These calculated values have been blurred a little, so none is exact.

With exchange and correlation described by approximate r2SCAN, the E(impurity at interface) − E(impurity in bulk Si) for Be substituting for Ge or Si at the Si/Si0.75Ge0.25(001) interface (1.66 x 10^14 cm^-2) (remark: the alloy is an ordered stand-in) is -0.32 eV.
According to approximate r2SCAN, the bulk-to-interface segregation energy ΔE_seg (Si0.75Ge0.25 bulk reference) for Al in place of Ge or Si at the interface of Si on Si0.75Ge0.25(001) (1.66×10¹⁴ per cm²) (remark: the alloy is an ordered stand-in) equals 0.00 eV.
[approximate r2SCAN] The E(impurity at interface) − E(impurity in bulk Si) for N in place of Ge or Si at the interface of Si0.75Ge0.25 on Si(001) (1.69×10¹⁴ per cm²) (remark: another sort of site lies lower; the alloy is an ordered stand-in; a nearly equal site gives another shift) is about -0.1 eV.
At the approximate r2SCAN level, the bulk-to-interface segregation energy ΔE_seg (Al0.25Ga0.75As bulk reference) for Al0.25Ga0.75As on (001) GaAs with Se substitution for As at the interface (0.78 x 10^14 cm^-2) is about 0.0 eV.
The approximate r2SCAN value of the bulk-to-interface segregation energy ΔE_seg (In0.5Ga0.5P bulk reference) for In0.5Al0.5P on (001) In0.5Ga0.5P with N substitution for P at the interface (0.78 x 10^14 cm^-2) is -0.6 eV.
